Surrogate-model predictions

m-hafnium oxide, Y_Hf-Cr_i; ML-predicted HSE06; binding energy of the complex for (Y_Hf-Cr_i)[0] from Y_Hf[1−] + Cr_i[1+] (positive means attraction) 0.45 eV